Calculated results with some random noise added

Q: What does approximate hybrid DFT (HSE06) give for the Cu–Y complex (Cu_i–Y_Hf) in baddeleyite-type HfO2?
A: The transition level above valence band (+2/+1) is 0.94 eV.

Task: estimate the approximate hybrid DFT (HSE06) result for Mg on Si's site next to Zr on Si's site in alpha-quartz SiO2 (P3221) (remark: Mg_Si–Zr_Si(0) has rearranged away from the named sites; the host may rearrange around Mg_Si–Zr_Si(0)).
Answer: transition level above valence band (0/-2) 3.64 eV